README: all listed values are machine-learned estimates of what the stated method would give and should not be cited as calculations or measurements. Some random noise has been added.

The surrogate HSE06 prediction for the pair binding energy of a pair of adjacent defects in TiO2 (I41/amd) comprising one Cr atom in an interstitial position and the Se_O substitutional defect (remark: all defects neutral) is -0.29 eV.
The surrogate HSE06 binding energy for a single Te atom replacing O directly beside substitutional Bi on the Ge site in rutile GeO2 (remark: all defects neutral) is -0.1 eV.
What does surrogate HSE06 give for the pairing energy (isolated neutral defects minus neutral pair, positive if bound) of zinc-blende ZnSe with one H atom in place of a host Se atom sitting right next to one Ta atom in an interstitial position? 2.3 eV.
Density functional theory with surrogate r2SCAN puts the relaxed work of adhesion for Mo(110) bonded to Mo2N(001) (anti-anatase structure) with 13.9 Mg atoms per square nanometre in between (remark: not checked against measurements) at 2.4 J/m².
Entry for Mg on the Ge sublattice at the interface of Ge(111) with an overlayer of NiSi2 (fluorite type) (remark: an idealized interface): surrogate r2SCAN segregation energy (dopant energy at the best interface site minus that inside the semiconductor) = about -1.12 eV.
Q: What is the surrogate r2SCAN interfacial work of separation for Pt(111) in contact with wurtzite-type ZnO(11-20) across an interface containing an amount of H equivalent to 2/3 ML (remark: not checked against measurements)? A: about 1.3 J/m².
The surrogate HSE06 functional places the binding energy (separated minus paired, all defects neutral) for Pd substituting for Ge and Te occupying one Ge site side by side in Ge (Fd-3m) at about 2.3 eV.
The pairwise binding energy obtained with surrogate HSE06 for HfO2 (Pca21) with S at an interstitial site sitting right next to interstitial Cr (remark: all defects neutral) is 3.6 eV.
The short answer is that the surrogate r2SCAN work of separation after relaxation for NiAl(110) on LiAlO2(100) (γ-LiAlO2 structure) with B at an areal density of 5.5 nm^-2 between them (remark: not checked against measurements) is 0.14 J/m².
When the PdCu3/Si(111) interface with a single C atom replacing Si (remark: an idealized interface) is treated with surrogate r2SCAN, the segregation energy per atom (most stable interface position minus a position inside the semiconductor) is -1.5 eV.
In the case of a single Si atom replacing O immediately neighbouring the Ag_i defect in bixbyite In2O3, the complex binding energy (sum of the two neutral formation energies minus that of the neutral pair) from surrogate HSE06 is about 1.3 eV.
